{"formula": "LaTi4FeN4", "sg": "I-4m2", "case": "neutral N vacancy, N-rich", "xc": "ML-DFT (r2SCAN)", "formation energy [eV]": 3.58}